Estimates for ideal, clean interfaces

## NbSi2(11−21)–Mg(0001) interface
ML-r²SCAN+rVV10 results
remark: this method has passed no lab check, and failed one on pairs that react
work of separation: 2 J/m²

## NaHoS2(0001) [R-3m] on a GaAs(111)B [F-43m] substrate
ML-r²SCAN+rVV10 results
work of separation: 0.8 J/m²

## Ho(10-10) [P6_3/mmc] on a Pd3Sn(100) [Pm-3m] substrate
ML-r²SCAN+rVV10 results
work of separation: 4.2 J/m²

## Ni(100) [Fm-3m] on a Co2Si(001) [Pnma] substrate
ML-r²SCAN+rVV10 results
work of separation: 4.6 J/m²

## AgAlS2(101) [I-42d] on a Ba2NF(10-14) [R-3m] substrate
ML-r²SCAN+rVV10 results
work of separation: 1.1 J/m²

## Im-3m Fe(110) on I41/amd Mg2NF(101)
ML-r²SCAN+rVV10 results
remark: this method failed a lab check: work of separation
work of separation: 1 J/m²

## SrP(10-10) [P-62m] on an AlInN2(100) [Pmc2_1] [wurtzite (11-20)] substrate
ML-r²SCAN+rVV10 results
work of separation: 1.5 J/m²

## P63/mmc Mg(0001) on P-3m1 Ni2In3(0001)
ML-r²SCAN+rVV10 results
work of separation: 1.6 J/m²

## I-42d SiO2(101) on P63/mmc LiNbO2(0001)
ML-r²SCAN+rVV10 results
work of separation: 1.3 J/m²

## Cmcm LaRh(001) on P6222 NbGe2(10-10)
ML-r²SCAN+rVV10 results
work of separation: 2.5 J/m²

## Fm-3m NaI(100) on P4/mbm RbAlF4(001)
ML-r²SCAN+rVV10 results
work of separation: 0.1 J/m²

## NdHg(100) [Pm-3m] on a GdSb(100) [Fm-3m] substrate
ML-r²SCAN+rVV10 results
work of separation: 1.9 J/m²